Estimates, from a fitted model

For each compound: ML-estimated ion-clamped dielectric constant; ML-estimated Debye temperature [K]; ML-estimated E_g [electron volts]
Tm₀.₀₂Lu₀.₉₈WClO₄ 3.4, 250, 4.0
Ga₀.₉₈Cl₀.₀₂N 5.0, 620, 3.4
neodymium samarium yttrium oxide Nd₂Sm₃Y₃O₁₂ 4.1, 420, 5.0
Ni0.96Rh0.04F2 2.3, 450, 5.4
barium vanadium cobalt oxide BaV₂CoO₇ 4.1, 350, 1.8
rubidium cobalt tin fluoride RbCo₀.₉₈Sn₀.₀₂F₃ 2.2, 390, 4.6
SeF₄ 2.4, 180, 5.9
CeGa2N3 6.2, 480, 2.4
indium titanium sulfide InTi₄S₈ 11, 310, 0.34
Na2KP 6.0, 320, 1.4
gadolinium yttrium tantalum oxide GdY₆Ta₃O₁₈ 4.2, 470, 4.7
PbV2O5 (space group Pmmn) 4.8, 320, 1.5
cadmium hafnium magnesium selenide Cd₃HfMg₁₂Se₁₇ 5.1, 240, 2.9
RbTeH₃ 3.5, 150, 3.6
C₂P₃ 6.1, 270, 1.9
Al0.64In0.13B0.23N0.94W0.06 4.8, 720, 3.7